| Formula | Space group | Case | Functional | Remark | Result |
|---|---|---|---|---|---|
| cubic molybdenum (Mo) | #229 | dilute Fe dopant | ML-DFT (r2SCAN) | - | solution energy referenced to the solute's elemental chemical potential 0.61 eV |
| cubic TiCa6O8 | #225 | - | ML-DFT (r2SCAN) | - | electron effective mass m* 2.54 m_0 |
| LaAsS4 | Ibca | - | ML-hybrid DFT (HSE06) | - | high-frequency relative permittivity 5.14 |
| F-43m ZnTe(100) on P63/mmc Zr2InN(0001) | - | - | ML-r²SCAN+rVV10 | this method failed a lab check | separation work 2.55 J m-2 |
| monoclinic Ba3P2Se8 | #14 | La_Ba defect, in the growth regime where the defect forms most readily | ML-r²SCAN+rVV10 with HSE06 band edges | further charges may be stable | formation energy for EF in the middle of the band gap 0.82 eV |
| amorphous SiO2/HfO2 with an oxide layer of 50% In and 50% V, at 10.9×10¹⁴ cations/cm² | - | - | ML-DFT (r2SCAN) | a learned potential made the glass; this method failed a lab check; the HfO2 is largely crystalline | shift in threshold voltage -0.144 V |
| triclinic neodymium orthoantimonate (NdSbO4) | #1 | (11-1) facet | ML-DFT (r2SCAN) | 4f levels left out | ionization potential (IP) 6.41 eV |
| rhombohedral europium(III) borate (EuBO3) | #167 | - | ML-r²SCAN+U | - | bulk modulus B 129 GPa |